Throughout this document, values are a machine-learned model's estimates of what the named functional would produce, not calculations or measurements. Some random noise has been added.

Next is Pt(111)/B-ended ReB2(0001) (rhenium diboride structure) with 1.4e15 atoms/cm² of S between film and substrate (remark: this method has passed no lab check, and failed one on pairs that react), where ML-r2SCAN+rVV10 puts the relaxed work of separation (impurity left on the energetically preferred surface) at 0.97 J/m².
The entry for an interface holding 10.4 F atoms per square nanometre between CuAu(101) and C40-type TaSi2(11-21) (remark: not checked against measurements) records the ML-r2SCAN relaxed interfacial work of separation as about 0.4 J/m².
When the Au(111)/rhombohedral oxyfluoride-type YOF(0001) junction incorporating an amount of F equivalent to 0.14 ML (remark: this method failed a lab check: a work of adhesion's change between two substrates) is treated with ML-r2SCAN+rVV10, the relaxed separation work is 0.67 J/m2.
We report the ML-r2SCAN relaxed work of separation for the CuAu(101)/Ru-ended RuSi(111) (caesium chloride structure) junction incorporating a sheet density of 8.8e14 S atoms per cm² (remark: not checked against measurements) as about 0.53 J/m².
In the ML-r2SCAN description of HfSi2(111) (C49 structure) covered first with 10.5 H atoms per square nanometre and then with Sn(100) (remark: not checked against measurements), the work of separation (relaxed separated slabs minus the joined interface, per unit area, with the impurity on its preferred side) is 0.21 J/m2.
At the ML-r2SCAN level, the interfacial work of separation for Au(001)/SnO2(100) (rutile structure) with S impurities at 9.9e14 cm⁻² between film and substrate (remark: not checked against measurements) is 0.07 J/m².
The work of adhesion (energy per area to part the interface into relaxed surfaces, leaving the impurity where the energy is lower) for the interface between TiN(001) and TiSi2(001) (C49 structure) containing a sheet density of 1.2e15 O atoms per cm² (remark: not checked against measurements), according to ML-r2SCAN, is 1.0 J/m².
We report the ML-r2SCAN+rVV10 work of separation (relaxed, with the impurity staying on whichever surface gives the lower energy) for a layer of Na(110) on a substrate of B-ended ZrB2(0001) (aluminium diboride structure) with 7.7 atoms of S per square nanometre sandwiched between them (remark: this method has passed no lab check, and failed one on pairs that react) as about 0.6 J/m2.
Estimated work of adhesion (energy per area to part the interface into relaxed surfaces, leaving the impurity where the energy is lower) for a layer of Au(001) on a substrate of V-ended VB2(0001) (aluminium diboride structure) with 0.55 ML of C sandwiched between them (remark: this method has passed no lab check, and failed one on pairs that react) (ML-r2SCAN+rVV10): about 2.55 J/m2.
In ML-r2SCAN, the relaxed work of separation (cost per unit area of detaching the film, with the impurity on the more favourable face) associated with Mo(110) in contact with ZrN(110) (rock salt structure) across an interface containing F impurities at 9.0e14 cm⁻² (remark: not checked against measurements) is 0.2 J/m².
At the ML-r2SCAN level, the separation energy per unit area (after relaxation, impurity kept on the side that minimizes the energy) for Al3Sc(111) bonded to FeB-type TiSi(001) with 5.7e14 B atoms per square centimetre in between (remark: not checked against measurements) is 2.3 J/m².
Q: What is the ML-r2SCAN+rVV10 relaxed work of separation (impurity left on the energetically preferred surface) for a film of CuPd(110) on rutile-type MgF2(101) with Zr at 0.81 monolayer coverage at the interface (remark: this method failed a lab check: a work of adhesion's change between two substrates)? A: about 1.43 J/m².
Result for the Au(001)/IrO2(100) (rutile structure) interface after the addition of 4.7 atoms/nm² of N (remark: this method has passed no lab check, and failed one on pairs that react), ML-r2SCAN+rVV10 level, relaxed film-substrate work of separation: about 0.9 J/m².
Method: ML-r2SCAN+rVV10; property: relaxed film-substrate work of separation; structure: the interface between Nb(110) and niobium monoxide-type NbO(110) containing an amount of Si equivalent to 1/4 ML (remark: this method has passed no lab check, and failed one on pairs that react); value: 3.34 J/m².
